# ML estimates for materials that may not exist

With ML-r2SCAN+U, we obtain for tetragonal ZnBCoO4 (P4122) a Young's modulus of 269 GPa.
With ML-DFT-r2SCAN, we obtain for hexagonal calcium germanide Ca2Ge5 (P63/mmc) a transverse sound speed of 2.28 km/s.
Calculations on Mg16RuSi15N32 (P1) with ML-r2SCANh yield a predicted band gap with spin-orbit coupling of 2.18 eV.
Calculations on triclinic cadmium tellurite (CdTeO3) (P-1) with ML-DD-r2SCANH with spin-orbit coupling yield an excess of the least direct gap over the band gap by DD-r2SCANH of 0.142 eV.
Calculations on orthorhombic Ba14In2Ga3Sn3Bi19 (Pmmn) with ML-r2SCAN+rVV10 yield a resistivity times mean free path along worst axis of 595 ×10⁻¹⁶ Ω m².
With ML-r2SCAN+SOC, we obtain for triclinic C5H13Br3O4S (P-1) a valence spin splitting of 0.00 meV.
With ML-DFT-r2SCAN, we obtain for orthorhombic Na3FeVSi2O8 (P21212) a largest clamped film e31f of 0.133 C/m².
Calculations on monoclinic La2Ge2ON4 (P21) with ML-DFT-PBEsol yield a Young's modulus of 155 GPa.